Estimated by a model fitted to DFT

We ran estimated HSE06 on substitutional Cd on the Hf site next to one La atom in place of a host Hf atom in monoclinic HfO2 (remark: shallow levels aren't counted) and found that its E(0/-1) − E_VBM is 0.87 eV.